# Surrogate-model predictions for possibly hypothetical materials

[ML-r²SCAN] Sr10Zn9In9Au16 [P-4m2]: reflectance (633 nm) = 67.0 %
[ML-HSE06 + SOC] In0.75Ga0.25As0.8125P0.1875/GaAs0.3125Sb0.6875 on In0.625Al0.375As(001): predicted first layer's gap = 0.60 eV